Estimated by a model fitted to DFT

Within ML-hybrid DFT (HSE06), an In dopant on a W site complexed with an O dopant on a S site (In_W–O_S) in 2H-WS₂ (No. 194) (remark: shallow levels aren't counted) is found to have a trap level Et − Ev (-1/-2) of 0.57 eV.
Li on Al's site next to P on O's site in theta-Al2O3 (C2/m) was studied in ML-estimated hybrid DFT (HSE06) (remark: shallow levels aren't counted), where its trap level Et − Ev (0/-1) equals 2.76 eV.
Within estimated hybrid DFT (HSE06), a C dopant on an O site complexed with the H interstitial (C_O–Hᵢ) in rhombohedral perovskite LaAlO₃ (remark: shallow levels aren't counted) is found to have a trap level Et − Ev (+3/+1) of 2.38 eV.
An Ag dopant on an Al site complexed with a Si dopant on an Al site (Ag_Al–Si_Al) in w-AlN was studied in ML-estimated hybrid DFT (HSE06) (remark: shallow levels aren't counted), where its trap level Et − Ev (+1/0) equals 0.72 eV.
Within ML-predicted hybrid DFT (HSE06), a Ga dopant on a Zr site complexed with a Zr vacancy (Ga_Zr–V_Zr) in m-ZrO₂ (remark: shallow levels aren't counted) is found to have a trap level Et − Ev (0/-1) of 1.14 eV.
Sn on Si's site next to interstitial Cr in β-Si3N4 (P63/m) was studied in surrogate hybrid DFT (HSE06) (remark: shallow levels aren't counted), where its trap level Et − Ev (+2/+1) equals 1.33 eV.
A Ca dopant on an In site complexed with a Mo dopant on an In site (Ca_In–Mo_In) in bixbyite In₂O₃ was studied in ML-predicted hybrid DFT (HSE06) (remark: shallow levels aren't counted), where its trap level Et − Ev (+2/+1) equals 2.02 eV.
N on the Ga site complexed with the Li interstitial (N_Ga–Liᵢ) in wurtzite GaN (No. 186) was studied in ML-estimated hybrid DFT (HSE06) (remark: shallow levels aren't counted), where its trap level Et − Ev (0/-1) equals 3.14 eV.